Machine-learning estimates, not calculations

We ran ML-r2SCAN+rVV10 on IrSi(010) (Pnma) with a Hf(0001) (P6₃/mmc) overlayer and found that its work of separation is 5.27 J/m². When HfS₂(0001) (P-3m1) with a KLaTe₂(01-12) (R-3m) overlayer is calculated with ML-r2SCAN+rVV10, the work of separation is 0.15 J/m². We ran ML-r2SCAN+rVV10 on Cmc21 Bi2GeO5(110) on P63mc GaN(11-20) and found that its work of separation is 0.9 J/m². When SrPd₂(111) (Fd-3m) with a NdS(100) (Fm-3m) overlayer is calculated with ML-r2SCAN+rVV10, the work of separation is 1.26 J/m². When Nb₄N₅(100) (I4/m) with a CuAl₂(110) (I4/mcm) overlayer is calculated with ML-r2SCAN+rVV10, the work of separation is 2.17 J/m². When Ca(111) on WSi2(101) (molybdenum disilicide structure) is calculated with ML-r2SCAN+rVV10 (remark: this method has passed no lab check, and failed one on pairs that react), the work of separation is 2.49 J/m². We ran ML-r2SCAN+rVV10 on Zn₂PN₃(100) (Cmc2₁) with a TaIr₃(111) (Pm-3m) overlayer (remark: this method failed a lab check: work of separation) and found that its work of separation is 2.22 J/m². We ran ML-r2SCAN+rVV10 on BaO₂H₂(001) (P2₁/c) with a Na₂S(111) (Fm-3m) overlayer and found that its work of separation is 0.56 J/m². We ran ML-r2SCAN+rVV10 on Pnma NiGe(011) on I41md NbAs(001) and found that its work of separation is 3.66 J/m². When Ta₅B₆(010) (Cmmm) with a Pd₃S(111) (Cmcm) overlayer is calculated with ML-r2SCAN+rVV10, the work of separation is 4.6 J/m². When Sc₃InN(110) (Pm-3m) with a NiSi₂(110) (Fm-3m) overlayer is calculated with ML-r2SCAN+rVV10, the work of separation is 2.2 J/m². When MgAl₂Se₄(0001) (R-3m) with an Al₄C₃(0001) (R-3m) overlayer is calculated with ML-r2SCAN+rVV10, the work of separation is 0.31 J/m².